orthorhombic Zr₂Ni₃ intermetallic (space group Cmcm) by ML-r²SCAN -> stiffness coefficient c44 39.0 GPa
trigonal Ba₂ZnSe₃ (barium zinc selenide) (space group P3̄m1) by ML-r²SCAN+rVV10 -> stiffness coefficient c44 18.1 GPa
trigonal YZnGaGe₂ (yttrium zinc gallium germanide) (space group P3m1) by ML-r²SCAN -> stiffness coefficient c44 30.7 GPa
monoclinic La₂PdSiO₆ (space group C2/c) by ML-r²SCAN -> stiffness coefficient c44 46.3 GPa
orthorhombic Zr₃MoN₅ (zirconium molybdenum nitride) (space group Pnma) by ML-r²SCAN -> stiffness coefficient c44 147.0 GPa
triclinic MgFeBi(As₂O₇)₂ (space group P1) by ML-r²SCAN+U -> stiffness coefficient c44 38.1 GPa
InRhGa (space group F-43m) by ML-r²SCAN+rVV10 -> stiffness coefficient c44 27.6 GPa
orthorhombic Ti₃Si (titanium silicide) (space group Immm) by ML-r²SCAN -> stiffness coefficient c44 79.8 GPa